Machine-learning estimates, not calculations

film of Os(0001) on TaN-terminated Ta₂N(112̄1) by estimated r2SCAN+rVV10 (remark: this method has passed no lab check, and failed one on pairs that react) → W_sep 5.16 J/m2
Pm-3n V3Si(111) on Fm-3m Na2O(111) by estimated r2SCAN+rVV10 (remark: this method failed a lab check: work of separation) → W_sep 1.89 J/m2
orthorhombic NiB(110) grown on tetragonal Cu₂ZnGeTe₄(100) by estimated r2SCAN+rVV10 (remark: this method failed a lab check: work of separation) → W_sep 1.37 J/m2
orthorhombic Co₂Si(001) grown on tetragonal MgF₂(101) by estimated r2SCAN+rVV10 (remark: this method failed a lab check: work of separation) → W_sep 0.71 J/m2
cubic Cu₁₅Si₄(100) grown on tetragonal WSi₂(001) by estimated r2SCAN+rVV10 → W_sep 2.9 J/m2
rhombohedral PdCoO₂(011̄2) grown on cubic SrF₂(110) by estimated r2SCAN+rVV10 (remark: this method failed a lab check: work of separation) → W_sep 0.68 J/m2
hexagonal RhTe(101̄0) grown on tetragonal CoPt(001) by estimated r2SCAN+rVV10 → W_sep 2.67 J/m2
film of Li(110) on VSi-terminated V₃Si(001) by estimated r2SCAN+rVV10 (remark: this method has passed no lab check, and failed one on pairs that react) → W_sep 2.16 J/m2
R-3m HgIn(01-12) on I4/mmm TiAl3(101) by estimated r2SCAN+rVV10 → W_sep 2.07 J/m2
rhombohedral NaRhO₂(0001) grown on orthorhombic NdGaO₃(110) by estimated r2SCAN+rVV10 → W_sep 1.4 J/m2
hexagonal WC(101̄1) grown on tetragonal K₂HgO₂(110) by estimated r2SCAN+rVV10 (remark: this method failed a lab check: work of separation) → W_sep 2.99 J/m2
hexagonal MoN(101̄0) grown on hexagonal NbSi₂(0001) by estimated r2SCAN+rVV10 → W_sep 3.29 J/m2
monoclinic BiSe₂(101̄) grown on rhombohedral InSe(0001) by estimated r2SCAN+rVV10 → W_sep 0.24 J/m2
orthorhombic Y₄C₅(110) grown on orthorhombic Pt₃Ge₂(100) by estimated r2SCAN+rVV10 → W_sep 2.94 J/m2
orthorhombic Pd₃Te₂(021) grown on cubic LuMg(110) by estimated r2SCAN+rVV10 → W_sep 2.99 J/m2
tetragonal Th₂N₂Te(103) grown on cubic Li₂Te(111) by estimated r2SCAN+rVV10 → W_sep 0.67 J/m2
trigonal CaI₂(0001) grown on cubic AgBr(100) by estimated r2SCAN+rVV10 → W_sep 0.27 J/m2
tetragonal Mo₂N(001) grown on tetragonal TiAlN₂(110) [rock salt (100)] by estimated r2SCAN+rVV10 → W_sep 4.06 J/m2
hexagonal Ta₃AlC₂(0001) grown on orthorhombic W₂C(010) by estimated r2SCAN+rVV10 → W_sep 5.68 J/m2
cubic TaN(100) grown on cubic Ni(111) by estimated r2SCAN+rVV10 → W_sep 3.59 J/m2
orthorhombic CaNb₂O₆(100) grown on rhombohedral Ba₃V₂O₈(011̄2) by estimated r2SCAN+rVV10 → W_sep 1.17 J/m2
film of Cd(0001) on LaScO₃(010) by estimated r2SCAN+rVV10 (remark: this method failed a lab check: a work of adhesion's change between two substrates) → W_sep 1.11 J/m2
R-3m CaCN2(11-20) on R-3m AgScO2(0001) by estimated r2SCAN+rVV10 → W_sep 1 J/m2
cubic Pt(111) grown on SiO₂(100) [P4₁2₁2] by estimated r2SCAN+rVV10 (remark: this method failed a lab check: work of separation) → W_sep 2.1 J/m2